Compound, Symmetry, Method, Remark, Estimated band gap [eV]
Ca6Sb4Se9S3, "Cm, #8", ML-HSE06 hybrid DFT, -, 1.12
KTeCl5, "Cc, #9", ML-HSE06 hybrid DFT, -, 3.73
YN3H6, "R-3c, #167", ML-HSE06 hybrid DFT, -, 4.52
TaMnBiO6, "Cmm2, #35", ML-HSE06 hybrid DFT, -, 1.61
Zr9Ga14O38, I41/amd, ML-HSE06 hybrid DFT, -, 3.66
NbInMg2N4, "I-42m, #121", ML-HSE06 hybrid DFT, -, 3.29
As2TeSe5, "P21/m, #11", ML-HSE06 hybrid DFT, -, 0.70
Hf2GeN4, R-3, ML-evGW0, -, 3.73
PuK5S5, "C2/m, #12", ML-HSE06 hybrid DFT, -, 1.56
As2Te2Ca, "P3, #143", ML-HSE06 hybrid DFT, -, 1.05
BaB2O4, "P63/mcm, #193", ML-HSE06 hybrid DFT, -, 6.03
BiTlP2Se6, "P21, #4", ML-HSE06 hybrid DFT, -, 2.01
In8HfSiC8, "P-3, #147", ML-HSE06 hybrid DFT, -, 0.06
Hf2TiCr2B2Se3, P1, ML-HSE06 hybrid DFT, -, 0.00
beta-HBO2, -, ML-HSE06 hybrid DFT, -, 8.52
CrAlBaKS3, "P1, #1", ML-HSE06 hybrid DFT, -, 1.42
Ga3La13O24, "P1, #1", ML-HSE06 hybrid DFT, -, 5.00
CaP2, "I4122, #98", ML-G0W0 with spin-orbit coupling, -, 1.65
AuPbNaS2, "P2/c, #13", ML-DD-r2SCANH with spin-orbit coupling, -, 1.74
Mg2As2S7, "C2, #5", ML-HSE06 hybrid DFT, -, 2.87
TiCuRbS3, "P21/m, #11", ML-HSE06 hybrid DFT, -, 0.98
FeGaV2O8, "R3, #146", ML-HSE06 hybrid DFT, -, 3.67
Sr4AsPBr2, P2/m, ML-HSE06 hybrid DFT, -, 2.00
Pb2Sn4Ba9O21, "P41212, #92", ML-HSE06 hybrid DFT, -, 2.89
AgTe2Se2, "C2/c, #15", ML-HSE06 hybrid DFT, -, 0.00
HfSr3F10, "Cmcm, #63", ML-HSE06 hybrid DFT, -, 9.05
Na3DyNp2Se6, C2/m, ML-HSE06 hybrid DFT, 4f levels left out, 1.57
Hf6UTe4S10, I4/m, ML-HSE06 hybrid DFT, -, 1.26
V3P6TeO24, "R3, #146", ML-HSE06 hybrid DFT, -, 1.51
InZr2P3O12, "R-3c, #167", ML-HSE06 hybrid DFT, -, 5.39
Cd3Ca4Li6Sb5H5, "P312, #149", ML-HSE06 hybrid DFT, -, 1.46
NiTeO3, Pnma, ML-HSE06 hybrid DFT, -, 3.87